Estimated by a model fitted to DFT

ML-hybrid DFT (HSE06) gives the Si_O-Fe_i associate in beta-Ga2O3 a binding energy (positive if they attract) (Si_O(-1) + Fe_i(+1) → Si_O–Fe_i(0)) of 1.28 eV.

estimated hybrid DFT (HSE06) predicts that the Zr_B-B_i associate in cubic AsB (F-43m) has a binding energy (positive if they attract) (between neutral defects) of 1.78 eV.

estimated hybrid DFT (HSE06) predicts that the As_N-O_i associate in h-BN (P6_3/mmc) has a binding energy (positive if they attract) (As_N(0) + O_i(-1) → As_N–O_i(-1)) of 2.19 eV.

ML-predicted hybrid DFT (HSE06) predicts that the Y_Ga-V_Ga associate in GaN (remark: shallow levels aren't counted) has a transition level above valence band (+1/0) of 0.62 eV.

estimated DFT (r2SCAN) gives Cu hopping between interstitial positions in θ-Al2O3 (C2/m) (q=+2) a migration barrier of 0.35 eV.

ML-predicted hybrid DFT (HSE06) gives Ag hopping between interstitial positions in tetragonal O2Zr (P4_2/nmc) (q=+1) a migration barrier of 1.07 eV.

estimated hybrid DFT (HSE06) gives V_Si-mediated Ta_Si diffusion in 4H-CSi (P6_3mc) (q=-2) a migration barrier of 3.54 eV.

ML-estimated hybrid DFT (HSE06) predicts that the B_Hf-Te_O associate in monoclinic HfO2 (P2_1/c) (remark: shallow levels aren't counted) has a transition level above valence band (+1/-1) of 2.51 eV.

ML-estimated hybrid DFT (HSE06) gives Zr hopping between interstitial positions in SeZn (q=+2) a migration barrier of 1.41 eV.

ML-predicted hybrid DFT (HSE06) gives the Ag_Ga-K_i associate in AsGa a binding energy (positive if they attract) (Ag_Ga(-1) + K_i(+1) → Ag_Ga–K_i(0)) of 0.53 eV.

ML-estimated hybrid DFT (HSE06) predicts that C on O's site next to Y on Ge's site in α-quartz GeO2 (P3121) has a binding energy (positive if they attract) (C_O(0) + Y_Ge(-1) → C_O–Y_Ge(-1)) of -0.27 eV.

ML-hybrid DFT (HSE06) predicts that Hf migration by the interstitial mechanism in GaSb (F-43m) (zinc-blende, charge +1) has a migration barrier of 1.67 eV.

ML-predicted hybrid DFT (HSE06) predicts that the In_Zn-Ta_Zn associate in OZn has a binding energy (positive if they attract) (In_Zn(+1) + Ta_Zn(+3) → In_Zn–Ta_Zn(+4)) of -1.28 eV.

ML-predicted hybrid DFT (HSE06) predicts that the C_Te-Hf_Zn associate in TeZn (remark: shallow levels aren't counted) has a transition level above valence band (0/-2) of 2.04 eV.

estimated hybrid DFT (HSE06) predicts that Mg on Sc's site next to interstitial Co in cubic Sc2O3 (Ia-3) (remark: shallow levels aren't counted) has a transition level below conduction band (+2/+1) of 4.18 eV.

estimated DFT (r2SCAN) gives Cr hopping between interstitial positions in cuprite Cu2O (Pn-3m) (q=0) a migration barrier of 0.71 eV.

ML-predicted DFT (r2SCAN) gives B hopping between interstitial positions in bixbyite In2O3 (Ia-3) (q=+1) a migration barrier of 1.5 eV.

ML-estimated hybrid DFT (HSE06) predicts that the Ag_Ti-Nb_Ti associate in anatase (O2Ti) (remark: shallow levels aren't counted) has a transition level above valence band (+2/+1) of 0.67 eV.

estimated hybrid DFT (HSE06) predicts that I on O's site next to Si on Zr's site in HfZrO4 (Pc) (an ordered alloy) (remark: shallow levels aren't counted) has a transition level above valence band (+8/+7) of 0.16 eV.

surrogate hybrid DFT (HSE06) predicts that the C_N-Na_i associate in sinoite (N2OSi2) has a binding energy (positive if they attract) (C_N(-1) + Na_i(+1) → C_N–Na_i(0)) of 1.19 eV.

ML-estimated hybrid DFT (HSE06) predicts that the Mg_Si-Be_i associate in α-quartz O2Si (remark: shallow levels aren't counted) has a transition level above valence band (0/-1) of 6.4 eV.

estimated hybrid DFT (HSE06) predicts that As on S's site next to interstitial Co in 2H-WS2 (P63/mmc) has a binding energy (positive if they attract) (Fermi level at the valence band's top) of 0.37 eV.

ML-estimated DFT (r2SCAN) predicts that Se migration by the vacancy mechanism in Mo (Im-3m) (bcc, on Mo's site, paired with a vacancy of Mo) has a migration barrier of 1.63 eV.

surrogate hybrid DFT (HSE06) predicts that the As_N-Te_N associate in AlN has a binding energy (positive if they attract) (Fermi level at the valence band's top) of -0.97 eV.

estimated DFT (r2SCAN) predicts that Zr hopping between interstitial positions in diamond-cubic C (Fd-3m) (q=+2) has a migration barrier of 2.81 eV.

ML-estimated hybrid DFT (HSE06) gives the Sn_Ca-Zn_Ca associate in alpha-CaF2 a binding energy (positive if they attract) (Sn_Ca(-2) + Zn_Ca(-2) → Sn_Ca–Zn_Ca(-4)) of -0.34 eV.

ML-predicted DFT (r2SCAN) gives Ni migration by the vacancy mechanism in TiSi2 (Fddd) (C54, on Si's site, paired with a vacancy of Si) a migration barrier of 1.12 eV.

ML-predicted hybrid DFT (HSE06) predicts that the Mn_i-O_i associate in Si has a binding energy (positive if they attract) (Fermi level at the conduction band's bottom) of 0.65 eV.

estimated hybrid DFT (HSE06) predicts that the C_Ge-P_Si associate in zinc-blende GeSi (ordered alloy) (remark: shallow levels aren't counted) has a transition level above valence band (+1/0) of 0.67 eV.

ML-predicted hybrid DFT (HSE06) predicts that the Hf_Y-Li_i associate in bixbyite O3Y2 has a binding energy (positive if they attract) (Hf_Y(0) + Li_i(0) → Hf_Y–Li_i(0)) of 0.47 eV.